CaIn4Sn2 (Cmmm) was studied in ML-r2SCAN, where its reflectance (633 nm) equals 75 %.
La4AlTiN2 (P-6m2) was studied in ML-r2SCAN, where its reflectance (633 nm) equals 55 %.
Within ML-r2SCAN, ScNiAg (I4mm) is found to have a reflectance (633 nm) of 42 %.
Within ML-r2SCAN, Y2Au2In (P42/mnm) is found to have a reflectance (633 nm) of 58 %.
TaAlCu2 (F-43m) was studied in ML-r2SCAN, where its reflectance (633 nm) equals 55 %.
Within ML-r2SCAN, ordered Zr0.5Ti0.5Sb0.125As0.875 (P-6m2) is found to have a reflectance (633 nm) of 49 %.
Y15SnSi16 (Cmm2) was studied in ML-r2SCAN, where its reflectance (633 nm) equals 46 %.
LaPd (Pm-3m) was studied in ML-r2SCAN, where its reflectance (633 nm) equals 49 %.
Within ML-r2SCAN, Sr3Mg2PPt4 (P4/mbm) is found to have a reflectance (633 nm) of 50 %.
Mg2CoAu4 (I4/mmm) was studied in ML-r2SCAN, where its reflectance (633 nm) equals 67 %.
Within ML-r2SCAN, Y4CBi2 (I4/mmm) is found to have a reflectance (633 nm) of 30 %.
ScMnRuGe2 (I-4m2) was studied in ML-r2SCAN, where its reflectance (633 nm) equals 52 %.